Rough figures, taken from calculations and perturbed at random

Compound, Case, Method, Remark, Result
monoclinic HfO2, N on O's site next to interstitial Cu, approximate HSE06, the host may rearrange around N_O–Cu_i(+6); N_O–Cu_i(+6) may not be converged; N_O–Cu_i(+5) may not be converged, thermodynamic charge transition level (+6/+5) from the valence band 0.74 eV
4H-SiC, Cl on C's site next to interstitial F, approximate HSE06, -, binding energy (positive if they attract) (Cl_C(+1) + F_i(-1) → Cl_C–F_i(0)) 0.89 eV
wurtzite AlN, S_N substitutional defect with the Y_Al substitutional defect as its nearest neighbour, approximate HSE06, at or just beyond a band edge in HSE06, energy of the 0/-1 transition above the valence band top 5.43 eV
wurtzite GaN, Sc_Ga substitutional defect and As on the N sublattice side by side, approximate HSE06, -, neutral-state association energy -0.11 eV